Estimates, from a fitted model

# ML-estimated volume per atom [Å³]
CrF6KNa2: 13.99
CeO4Ru (I4_1/amd): 12.52
Cl2HMn2NbO3: 15.16
Zn2H12C5I3O: 14.43
H6NaO3PSeSi2: 14.03
RbTeOF3: 18.48
F8FeHoNa2: 13.16
CeMnSe3 (Pnma): 23.4
Cs2P2H2S7 (Pbcm): 26.5
CoS3: 15.52
BaCdLa2Se5: 28.3
Ce2Si5Co3: 15.67
LiBeH5O2F4: 8.83
B10Ba4FeH7O24: 10.93
Ce3Zr: 30.6
Ba2Cr3NiO17Ta2: 14.42